Pt(001)/YF3(001) interface; ML-r2SCAN+rVV10 with HSE06 band edges; electron barrier 5.4 eV
Ni(001)/Mg2SiO4(100) interface; ML-r2SCAN+rVV10 with HSE06 band edges; electron barrier 3.3 eV
Rh(001) on PbO(001) (litharge structure); ML-r2SCAN+rVV10 with HSE06 band edges; electron barrier 0.8 eV
Au(111)/SnO(001) interface; ML-r2SCAN+rVV10 with HSE06 band edges; electron barrier -0.3 eV
Cd(0001) on BaF2(110) (fluorite structure); ML-r2SCAN+rVV10 with HSE06 band edges; electron barrier 3.5 eV
Cu3Au(111)/CaTiO3(001) interface; ML-r2SCAN+rVV10 with HSE06 band edges; electron barrier 0.4 eV
Rh(001)/NaTaO3(001) interface; ML-r2SCAN+rVV10 with HSE06 band edges; electron barrier 0.7 eV
Sb(0001)/CaMoO4(001) interface; ML-r2SCAN+rVV10 with HSE06 band edges; electron barrier 0.8 eV
Be(0001)/BeAl2O4(100) interface; ML-r2SCAN+rVV10 with HSE06 band edges; electron barrier 4.9 eV
Sn(100)/YF3(111) interface; ML-r2SCAN+rVV10 with HSE06 band edges; electron barrier 4.2 eV
Na(110)/SrSnO3(001) interface; ML-r2SCAN+rVV10 with HSE06 band edges; electron barrier -0.2 eV
Ta(110) on Na2O(110) (antifluorite structure); ML-r2SCAN+rVV10 with HSE06 band edges; electron barrier -0.1 eV
W(110)/BaO-terminated BaZrO3(001) interface; ML-r2SCAN+rVV10 with HSE06 band edges; electron barrier 0.9 eV
Co(0001) on TiO2(001) (anatase structure); ML-r2SCAN+rVV10 with HSE06 band edges; electron barrier 0.3 eV
Pt(111) on SiO2(001) (α-cristobalite structure); ML-r2SCAN+rVV10 with HSE06 band edges; electron barrier 4.1 eV
Ni(001)/MgCO3(10−14) interface; ML-r2SCAN+rVV10 with HSE06 band edges; electron barrier 2.6 eV
Sn(100)/BAs(110) interface; ML-r2SCAN+rVV10 with HSE06 band edges; electron barrier 1.5 eV
Pd(001)/Sr-terminated SrHfO3(010) interface; ML-r2SCAN+rVV10 with HSE06 band edges; electron barrier 3.1 eV
V(110) on B2O3(01−11) (trigonal boria structure); ML-r2SCAN+rVV10 with HSE06 band edges; electron barrier 3.2 eV
Bi(0001) on GaPO4(01−12) (berlinite structure); ML-r2SCAN+rVV10 with HSE06 band edges; electron barrier 2.2 eV
Pd(111)/Ta2O5(110) interface; ML-r2SCAN+rVV10 with HSE06 band edges; electron barrier 2.5 eV
K(110)/InTaO4(−111) interface; ML-r2SCAN+rVV10 with HSE06 band edges; electron barrier 1.2 eV
Zn(0001)/PbWO4(001) interface; ML-r2SCAN+rVV10 with HSE06 band edges; electron barrier 1.0 eV
Al(111)/Y2Si2O7(111) interface; ML-r2SCAN+rVV10 with HSE06 band edges; electron barrier 1.8 eV
Ni(111)/BaWO4(101) interface; ML-r2SCAN+rVV10 with HSE06 band edges; electron barrier 2.5 eV
Na(110)/polar orthorhombic hafnia-type ZrO2(100) interface; ML-r2SCAN+rVV10 with HSE06 band edges; electron barrier 0.7 eV
Pt3Sn(111) on C(001) (diamond structure); ML-r2SCAN+rVV10 with HSE06 band edges; electron barrier 4.5 eV
Ru(0001)/rutile-type TiO2(100) interface; ML-r2SCAN+rVV10 with HSE06 band edges; electron barrier 0.5 eV
K(110) on MgTiO3(0001) (ilmenite structure); ML-r2SCAN+rVV10 with HSE06 band edges; electron barrier 0.6 eV
Bi(0001)/polar orthorhombic hafnia-type ZrO2(210) interface; ML-r2SCAN+rVV10 with HSE06 band edges; electron barrier 2.2 eV
Cu(001)/Ca-terminated CaSnO3(010) interface; ML-r2SCAN+rVV10 with HSE06 band edges; electron barrier 0.6 eV
Au(111)/Sb2O3(100) interface; ML-r2SCAN+rVV10 with HSE06 band edges; electron barrier 1.5 eV